{"formula": "PtAsSe4", "sg": "C2/m, No. 12", "xc": "ML-r2SCAN+rVV10", "DOS at the Fermi level (SOC included) [per eV per atom]": 0.47}
{"formula": "W4Co6BeSi", "sg": "R-3m", "xc": "ML-r²SCAN", "DOS at the Fermi level (SOC included) [per eV per atom]": 0.7}
{"formula": "Tl2AlSnSe4", "sg": "I-42m, No. 121", "xc": "ML-r²SCAN", "DOS at the Fermi level (SOC included) [per eV per atom]": 0.23}
{"formula": "Rb6NaCdHg2F15", "sg": "P-3m1, No. 164", "xc": "ML-r²SCAN", "DOS at the Fermi level (SOC included) [per eV per atom]": 0.36}
{"formula": "In5Ag5Pd3Pt6", "sg": "P4/nmm, No. 129", "xc": "ML-r²SCAN", "DOS at the Fermi level (SOC included) [per eV per atom]": 0.30}
{"formula": "Fe3Si2Ni7Sb2", "sg": "Cm, No. 8", "xc": "ML-r²SCAN", "DOS at the Fermi level (SOC included) [per eV per atom]": 0.51}
{"formula": "La2BPtGe4", "sg": "F222, No. 22", "xc": "ML-r²SCAN", "DOS at the Fermi level (SOC included) [per eV per atom]": 0.30}
{"formula": "Sc8Sb", "sg": "I4/mmm", "xc": "ML-r²SCAN", "DOS at the Fermi level (SOC included) [per eV per atom]": 1.0}